These calculated values have been blurred a little, so none is exact.

Approximate HSE metastable (+2/+1) charge transition level below the CBM for Cl on O's site next to Hf on Zr's site in monoclinic ZrO2 (P21/c): 5.22 eV.
In approximate HSE, the metastable (+1/0) charge transition level below the CBM associated with F on O's site next to interstitial H in HfSiO4 (I41/amd) is about 4.38 eV.
The approximate HSE data give the metastable (+1/0) charge transition level below the CBM for a C–Si defect pair (C(N)–Si(N)) in beta-silicon nitride (P63/m) as 4.40 eV.
Entry for a C–Si defect pair (C(O)–Si(Al)) in α-alumina (R-3c) (remark: the host may rearrange around C_O–Si_Al(+7); C_O–Si_Al(+7) may not be converged): approximate HSE metastable (+7/+6) charge transition level below the CBM = 6.55 eV.
For a C–Li defect pair (C(N)–Li(Al)) in wurtzite aluminum nitride (P63mc) (remark: C_N–Li_Al(+2) has rearranged away from the named sites; C_N–Li_Al can rearrange into a lower defect), we find the approximate HSE metastable (+2/+1) charge transition level below the CBM to be 3.05 eV.
For a C–F defect pair (C(O)–F(i)) in low quartz (silica) (remark: C_O–F_i can rearrange into a lower defect), approximate HSE gives the metastable (−1/−2) charge transition level below the CBM as 0.6 eV.
In the case of an In–Sr defect pair (In(Hf)–Sr(Hf)) in m-hafnium oxide (remark: the host may rearrange around In_Hf–Sr_Hf(-1)), the metastable (−1/−2) charge transition level below the CBM from approximate HSE is 3.9 eV.
Applied to a Si–O defect pair (Si(Ga)–O(i)) in β-gallium oxide (C2/m), approximate HSE gives the metastable (0/−1) charge transition level below the CBM as about 1.9 eV.
Property: metastable (−2/−3) charge transition level below the CBM; system: Ga on In's site next to a vacancy of In in bixbyite In2O3 (Ia-3); approximate HSE value: about 1.72 eV.
For a system consisting of a C–Sn defect pair (C(Ga)–Sn(Ga)) in α-gallium nitride, the approximate HSE metastable (+1/0) charge transition level below the CBM is 0.86 eV.
The approximate HSE result for the metastable (+1/0) charge transition level below the CBM of a Ge–Cu defect pair (Ge(Si)–Cu(i)) in low quartz (silica) is about 2.6 eV.
For the metastable (+1/0) charge transition level below the CBM for a Li–N defect pair (Li(Zn)–N(O)) in monoclinic InGaZnO4 (IGZO) (P2/m, ordered arrangement of the alloy atoms), the approximate HSE value is about 1.2 eV.
Approximate HSE metastable (0/−1) charge transition level below the CBM for an interstitial H atom (H(i)) in zincblende aluminum arsenide (F-43m): 1.36 eV.
For an O–H defect pair (O(F)–H(i)) in cubic CaF2 (calcium fluoride) (Fm-3m), we find the approximate HSE metastable (0/−1) charge transition level below the CBM to be about -0.01 eV.
This section concerns a C–vacancy defect pair (C(O)–v(O)) in polar orthorhombic hafnium oxide (Pca21) (remark: C_O–v_O(+4) may not be converged), whose metastable (+5/+4) charge transition level below the CBM in approximate HSE is 4.14 eV.
Here the metastable (+3/+2) charge transition level below the CBM for C on O's site next to a vacancy of O in β-Ga2O3 (C2/m) is given by approximate HSE as 3.1 eV.
